Estimates for ideal, clean interfaces

P4/nmm HfSiS(001) on P63/mmc NiSb(0001) | ML-predicted r²SCAN+rVV10 | work of separation per unit area: 1.82 J m⁻²